Output of a DFT surrogate for possibly hypothetical materials (not simulated directly):

Calculations on a neutral Sn vacancy in ZrSn (Pnma) (Sn-rich) with ML-r2SCAN yield an energy of formation of 2.2 eV.

With ML-r2SCAN+rVV10, we obtain for the Vac_Se⁰ defect in PbSe8Ta3 (P2/m) (in the selenium-rich limit) an energy of formation of 2.1 eV.

Calculations on the Vac_In⁰ defect in AuBa2In3Sn4 (P-4m2) (in the indium-rich limit) with ML-r2SCAN yield an energy of formation of 0.2 eV.

Calculations on the Vac_S⁰ defect in Hg3Rb2S2Se2 (Pbcn) (in the sulfur-rich limit) with ML-r2SCAN yield an energy of formation of 1.5 eV.

Calculations on the Vac_Ag⁰ defect in Ag3Cs6SbTa2Te12 (Fddd) (in the silver-rich limit) with ML-r2SCAN+rVV10 yield an energy of formation of 1.1 eV.

Calculations on the Vac_Fe⁰ defect in CuFeO3SeSr2 (P4/nmm) (in the iron-rich limit) with ML-r2SCAN yield an energy of formation of 3.4 eV.

Calculations on a neutral Ge vacancy in Sc2Hf3Ge4 (P3m1) (Ge-rich) with ML-r2SCAN yield an energy of formation of 2.9 eV.

With ML-r2SCAN, we obtain for the Vac_Si⁰ defect in HfSi (Cmcm) (in the silicon-rich limit) an energy of formation of 2.6 eV.

With ML-r2SCAN, we obtain for the Vac_Nb⁰ defect in Cu3FeNb2 (P6_3/mmc) (in the niobium-rich limit) an energy of formation of 2.5 eV.

Calculations on the Vac_Sr⁰ defect in Cu2Ga2Sr (P4/nmm) (in the strontium-rich limit) with ML-r2SCAN yield an energy of formation of 3.2 eV.

With ML-r2SCAN+U, we obtain for the Vac_Sr⁰ defect in double perovskite CoO6Sr2Te (in the strontium-rich limit) an energy of formation of 9.1 eV.

Calculations on the Vac_Se⁰ defect in AgBSe2 (I-42d) (in the selenium-rich limit) with ML-r2SCAN yield an energy of formation of 2.2 eV.

With ML-r2SCAN, we obtain for the Vac_O⁰ defect in Ga2Ge2O7 (C2/m) (in the oxygen-rich limit) an energy of formation of 3.1 eV.

Calculations on the Vac_Sb⁰ defect in AlGaSb2 (R3m) (in the antimony-rich limit) with ML-r2SCAN+rVV10 yield an energy of formation of 3.4 eV.

With ML-r2SCAN, we obtain for the Vac_N⁰ defect in AlCo3N (Cmcm) (in the nitrogen-rich limit) an energy of formation of 0.9 eV.

Calculations on the Vac_C⁰ defect in B4C4Nb7 (Immm) (in the carbon-rich limit) with ML-r2SCAN yield an energy of formation of 1.0 eV.

With ML-r2SCAN+U, we obtain for the Vac_O⁰ defect in BaClMnO2 (Cmcm) (in the oxygen-rich limit) an energy of formation of 4.3 eV.

Calculations on the Vac_Si⁰ defect in PbS4SiSr (P2_1/m) (in the silicon-rich limit) with ML-r2SCAN+rVV10 yield an energy of formation of 4.7 eV.

With ML-r2SCAN, we obtain for the Vac_Al⁰ defect in Al7N8Sc (Cm) (in the aluminum-rich limit) an energy of formation of 9.2 eV.

Calculations on a neutral Se vacancy in Y3Tm2Bi3Ir2Se5 (R3c) (Se-rich) with ML-r2SCAN+rVV10 yield an energy of formation of 4.2 eV.

With ML-r2SCAN, we obtain for the Vac_Na⁰ defect in ErF4Na (P3) (in the sodium-rich limit) an energy of formation of 7.8 eV.

With ML-r2SCAN, we obtain for a neutral N vacancy in ScSn3N2 (P63/mmc) (N-rich) an energy of formation of 1.6 eV.

Calculations on the Vac_Tb⁰ defect in Ga4Pt4Tb3 (Immm) (in the terbium-rich limit) with ML-r2SCAN yield an energy of formation of 3.8 eV.

With ML-r2SCAN+D4, we obtain for a neutral Te vacancy in GeTe (Pnma) (Te-rich) an energy of formation of 1.8 eV.